A fitted model's guesses for materials that may not exist (not calculations).

crystal; symmetry; theory; remark; result
Ca₃Ga₄Sc; P4/mmm, #123; ML-r²SCAN; -; plasma frequency 5.02 eV
In₀.₅₆₂₅Al₀.₄₃₇₅As₀.₆₈₇₅Sb₀.₃₁₂₅–In₀.₉₃₇₅Ga₀.₀₆₂₅P heterointerface, coherently strained to (001)-oriented GaSb; -; ML-HSE06 + spin-orbit coupling; this method failed a lab check; electron barrier from the first layer into the second -0.21 eV